# Surrogate-model predictions for known or invented materials

According to ML-r²SCAN, orthorhombic Ga₄As₂O₉ in Pbam, no. 55 has a static permittivity of 10.5.
At the ML-r2SCAN+U level, Li3Ni2SbO6 in Fddd shows a shear modulus of 76 GPa.